Neither calculated nor measured, every value below is a machine-learned model's estimate of what the named method would find. Some random noise has been added.

In ML-predicted HSE06, the capture energy (drop in energy on adding one neutral interstitial to the neutral cluster) associated with the Na interstitial added to the vacancy-dopant cluster Sb2V in diamond cubic Si is 1.78 eV.
With exchange and correlation described by ML-predicted r2SCAN, the work of separation for a film of Ir(111) on Na2O(111) with 1.9 atoms/nm² of N at the interface (remark: not checked against measurements) is 0.8 J m-2.
Next is the Agᵢ–Nbᵢ pair in rutile titanium(IV) oxide (P4₂/mnm), where ML-predicted HSE06 puts the complex binding energy (> 0 is attractive) for neutral defects at about -0.28 eV.
For a system consisting of Zn at a site normally held by Si located at the SiGe(001)/LaSi2 boundary (remark: an idealized interface), the ML-predicted r2SCAN segregation energy is -0.9 eV.
Within ML-predicted HSE06, the complex binding energy (neutral defects, > 0 is attractive) for the complex formed by a Nb interstitial and a Pd interstitial in silicon-I comes to 1.3 eV.
System: Cr on Si's site next to interstitial Li in diamond cubic Si (Fd-3m); functional: ML-predicted HSE06; binding energy (positive if they attract) (between neutral defects): 1.8 eV.
[ML-predicted HSE06] The binding energy of the complex for neutral defects (positive = bound) for an aluminum interstitial adjacent to a substitutional molybdenum atom in Si-I is about 2.4 eV.
